Estimates for ideal, clean interfaces

Within ML-estimated r2SCAN+rVV10, the cubic LaRu2 (110)/monoclinic LaTaO4 (100) interface (remark: this method failed a lab check: work of separation) is found to have a work of separation of 1.61 J m-2.
Within ML-estimated r2SCAN+rVV10, the cubic LaSe (100)/L21 Co2FeAl (110) interface is found to have a work of separation of 2 J m-2.
Within ML-estimated r2SCAN+rVV10, Sc (0001) deposited on ZrN (110) (remark: this method has passed no lab check, and failed one on pairs that react) is found to have a work of separation of 3.71 J m-2.
Sn (100) deposited on Mo-terminated Mo3Si (110) was studied in ML-estimated r2SCAN+rVV10 (remark: this method has passed no lab check, and failed one on pairs that react), where its work of separation equals 3.09 J m-2.